## Cu$_2$Sn$_2$O$_5$ [P4$_2$]
ML-r2SCAN+rVV10 results
formation energy from the elements: -1.34 eV/atom

## CdBr$_2$ [Cmc2$_1$]
ML-r2SCAN+rVV10 results
formation energy from the elements: -1.04 eV/atom

## Y2Sc5Ni3 [Cmc21]
ML-r2SCAN results
formation energy from the elements: -0.24 eV/atom

## Y3Ni6Si2 [Im-3m]
ML-r2SCAN results
formation energy from the elements: -0.61 eV/atom

## RhCuBaAs2 [No. 162]
ML-r2SCAN results
formation energy from the elements: -0.70 eV/atom

## Y$_{14}$Mg$_3$Zn$_{11}$InCo$_4$ [P4mm]
ML-r2SCAN results
formation energy from the elements: -0.29 eV/atom

## CaAu$_6$Ge [P1]
ML-r2SCAN results
formation energy from the elements: -0.27 eV/atom

## Zr$_6$Sc$_6$Ta$_5$C$_{17}$ [R3m]
ML-r2SCAN results
formation energy from the elements: -0.79 eV/atom

## NdAlInSi$_3$Pt$_3$ [P$\bar{3}$m1]
ML-r2SCAN results
formation energy from the elements: -0.88 eV/atom

## Li$_2$LaTcP$_4$ [Pmn2$_1$]
ML-r2SCAN results
formation energy from the elements: -0.82 eV/atom

## Mg$_2$FeRhTe$_6$ [P$\bar{3}$m1]
ML-r2SCAN+rVV10 results
formation energy from the elements: -0.43 eV/atom

## La$_3$PdGa$_3$ [C2/m]
ML-r2SCAN results
formation energy from the elements: -0.74 eV/atom